Estimates, from a fitted model

NiV2O4 (I41/a, no. 88)    ML-estimated dielectric constant ε_∞    6.8